a-Si18.6Zr18.6O39.6N23.2 was studied in ML-r2SCAN+rVV10 (remark: a learned potential made the glass), where its E equals 132 GPa.
a-Ge-Al-Y-O (cation ratio Ge:Al:Y = 43:37:20) was studied in ML-r2SCAN+rVV10 (remark: a learned potential made the glass), where its E equals 103 GPa.
Within ML-r²SCAN, the (10-10) surface plane of Ni9PdTi2 (space group P-3m1) is found to have a WF of 4.56 eV.
Within ML-r2SCAN+rVV10, CaZr6Bi2ZnSe6 (space group Fm-3m) is found to have an E_f of -1.21 eV/atom.
Within ML-r²SCAN, the (01-18) surface plane of HfWC2 (space group R3m) is found to have an E_surf of 2.95 J/m^2.
Ca2TeSe (space group P4/mmm) was studied in ML-r2SCAN+rVV10, where its average LTC at 300 K excluding isotope scattering, from r2SCAN Boltzmann transport calculations equals 9.6 W/(m K).
Within ML-r2SCAN+rVV10, the (11-3) surface of BaCaCuGeN2 (space group C2/c) is found to have an E_surf of 0.88 J/m^2.
Within ML-r²SCAN, InGaP2(110) covered by In is found to have a γ_int of 0.35 J/m^2.
O migration by the vacancy mechanism in HfZr3O8 (space group I-42m) (charge: -2, path: the easiest) was studied in ML-r2SCAN on a learned potential's paths, where its activation energy for migration equals 0.42 eV.
Within ML-r²SCAN, Hf2ZrO6 (space group Pbcn) is found to have an E_f of -3.76 eV/atom.
amorphous Al/Zr-doped Ta2O5 (4 cation % Al and 3 cation % Zr) was studied in ML-r2SCAN+rVV10 (remark: a learned potential made the glass), where its mass density ρm equals 7.30 g cm⁻³.
Within ML-r²SCAN, Mg3Zr (space group P4/nmm) is found to have a bulk modulus of 49.0 GPa.